Neural-network predictions for known or invented materials (not calculations).

Compound; Space group; Method; Shear modulus [GPa]
In2Bi3Sb3Te8; P4/mmm; ML-r2SCAN+rVV10; 19.8
Th5Al3N; P63/mcm; ML-GGA-PBEsol; 38.8
Y7Ni3; P63mc; ML-r²SCAN; 16.6
Bi2FeSc8; Immm; ML-r²SCAN; 34.6